Approximate values: calculated results with some random noise added.

In approximate r2SCAN meta-GGA, the unrelaxed interfacial separation energy per unit area associated with crystalline Mo3Tl/a-HfO2, with 7 interfacial O atoms per nm² (remark: a learned potential made the glass) is about 2.6 J m-2.
The approximate HSE06 hybrid DFT value of the (1-/0) CTL above the VBM for substitutional N on the S site (N_S) in 2H-tungsten(IV) sulfide is about -0.15 eV.
The short answer is that the approximate r2SCAN+rVV10 with HSE06 band edges valence band offset ΔEv (positive if lower in Mg(OH)2) for Mg(OH)2 on MoSe2 (remark: this method failed a lab check: barrier for holes) is 0.5 eV.
For the metastable (1-/0) CTL below the CBM for substitutional P on the Te site complexed with a Zn vacancy (P_Te–V_Zn) in zinc blende ZnTe (remark: P_Te–v_Zn can rearrange into a lower defect), the approximate HSE06 hybrid DFT value is 1.7 eV.
The approximate HSE06 hybrid DFT number for the energy difference ΔE (P site in the 2nd InP atomic plane minus main interfacial site) of S in place of As or P at the interface of In0.5Ga0.5As on InP(001) (1.43×10¹⁴ per cm²) is about 0.01 eV.
In the case of the Σ3(112) GB of Cu with S_i at site 1 and O_Cu at the tight site, the segregation energy normalized by the number of defects from approximate r2SCAN meta-GGA is about -0.39 eV.
The approximate r2SCAN (Ansatz, unrelaxed, spin orbit: False) result for the segregation energy E_seg from the bulk of In_Si at the a-Ti0.50Si0.50/Si contact (plane 3, site 1, 4 Si neighbours, sample 11) is -0.65 eV.
With exchange and correlation described by approximate r2SCAN+rVV10 with HSE06 band edges, the conduction band offset ΔEc (positive if lower in RbN3) for InGaAs2(001) [zincblende (100)] on RbN3(112) is about -2.5 eV.
Turning to F on O's site next to interstitial H in wurtzite BeO (P63mc), the approximate HSE06 hybrid DFT pairing energy for neutral defects (positive if bound) amounts to about 5.4 eV.
The work of separation obtained with approximate r2SCAN+rVV10 for Pca21 CoAsS(010) on Pm-3m SrTiO3(100) is 0.5 J m-2.
For a CdI2/BiI3 van der Waals heterostructure, the conduction band offset ΔEc (positive if lower in BiI3) at the approximate r2SCAN+rVV10 with HSE06 band edges level of theory is about 1.17 eV.
For Li on Be's site next to a vacancy of O in wurtzite BeO (P63mc), the (0/1+) CTL above the VBM at the approximate r2SCAN meta-GGA level of theory is 4.5 eV.
